ML-r2SCAN gives SrGeOS2 in P212121 (at 300 K) an isotopically pure lattice thermal conductivity of 1.24 W/mK.
ML-r2SCAN predicts that Ca7Mn2Al2Sn2S17 in R3 (calculated at 300 K) has an isotopically pure lattice thermal conductivity of 0.89 W/mK.
ML-r2SCAN predicts that Cs4Hg3Be3Sn2Se12 in P2_1 (temperature: 300) has a lattice contribution to the thermal conductivity at 300 K (directional average, single isotope per element, r2SCAN + BTE) of 0.323 W/mK.
ML-r2SCAN+rVV10 predicts that Ca3Te2O in P212121 has a lattice contribution to the thermal conductivity at 300 K (directional average, single isotope per element, r2SCAN + BTE) of 1.43 W/mK.
ML-r2SCAN+U gives CoGaO3 in R-3 (calculated at 300 K) an isotopically pure lattice thermal conductivity of 24.6 W/mK.
ML-r2SCAN gives Hf3WN6 in Cmc2_1 a lattice contribution to the thermal conductivity at 300 K (directional average, single isotope per element, r2SCAN + BTE) of 6.3 W/mK.
ML-r2SCAN predicts that K4Zn7Pb6Sb10 in R3c (temperature: 300) has a lattice contribution to the thermal conductivity at 300 K (directional average, single isotope per element, r2SCAN + BTE) of 0.52 W/mK.
ML-r2SCAN+rVV10 gives Zn3Te2S in Cc (calculated at 300 K) an isotopically pure lattice thermal conductivity of 11.0 W/mK.
ML-r2SCAN+U gives Mg2Zr4Mn9O25 in Pban (calculated at 300 K) an isotopically pure lattice thermal conductivity of 4.4 W/mK.
ML-r2SCAN predicts that Sn5TeS4 in Pnma has a lattice contribution to the thermal conductivity at 300 K (directional average, single isotope per element, r2SCAN + BTE) of 1.11 W/mK.
ML-r2SCAN+rVV10 gives CaLa2Se4 in R-3m (calculated at 300 K) an isotopically pure lattice thermal conductivity of 2.71 W/mK.
ML-r2SCAN gives BeIn2SnP4 in I-42m a lattice contribution to the thermal conductivity at 300 K (directional average, single isotope per element, r2SCAN + BTE) of 30.2 W/mK.
ML-r2SCAN+rVV10 predicts that MgV2Si2Se7 in P31c (calculated at 300 K) has an isotopically pure lattice thermal conductivity of 8.1 W/mK.
ML-r2SCAN gives Ra8Bi4O17 in Cm (calculated at 300 K) an isotopically pure lattice thermal conductivity of 0.81 W/mK.
ML-r2SCAN gives K3P12Pb4BrO36 in P2_1 (calculated at 300 K) an isotopically pure lattice thermal conductivity of 0.60 W/mK.
ML-r2SCAN predicts that magnesium tin nitride (MgSnN2) in Pmc2_1 (temperature: 300) has a lattice contribution to the thermal conductivity at 300 K (directional average, single isotope per element, r2SCAN + BTE) of 72 W/mK.